All results below come from a machine-learned surrogate that estimates what the named method would give; none is a calculation or measurement. Some random noise has been added.

If ML-predicted HSE06 is used for HfSiO4 (I41/amd) with Pt at a site normally held by Hf sitting right next to one Zn atom in an interstitial position, the resulting binding energy (energy released when two neutral defects form a neutral pair) is about 6.7 eV.
Within ML-predicted HSE06, the neutral-pair binding energy for one Co atom in an interstitial position immediately neighbouring the Cu_i defect in WS2 (P63/mmc) comes to about 0.67 eV.
ML-predicted HSE06 | one Sc atom in an interstitial position in the first coordination shell of interstitial Li in quartz-type GeO2 | binding energy (separated minus paired, all defects neutral) | 0.3 eV
The ML-predicted HSE06 prediction for the defect binding energy (pair and separate parts all uncharged, positive means bound) of substitutional Br on the N site next to an extra O atom between lattice sites in cubic BN is about 3.1 eV.
This section concerns an interstitial F atom directly beside one Cu atom in an interstitial position in α-quartz SiO2, whose pair binding strength (energy by which the neutral pair lies below its separate neutral constituents) in ML-predicted HSE06 is about 5.35 eV.
The defect binding energy (pair and separate parts all uncharged, positive means bound) that ML-predicted HSE06 assigns to a single Br atom replacing O paired with an extra Cu atom between lattice sites at nearest-neighbour distance in ZnO is -0.37 eV.
Note on an extra Cl atom between lattice sites adjacent to the Na_Ga substitutional defect in Ga2O3 (C2/m): pair stabilization energy (energy saved by combining two neutral defects into a neutral complex) with ML-predicted HSE06 is 2.6 eV.
For the nearest-neighbour pair of the V_S defect and the C interstitial in WS2 (P63/mmc), we find the ML-predicted HSE06 neutral-state binding energy to be about 2.61 eV.
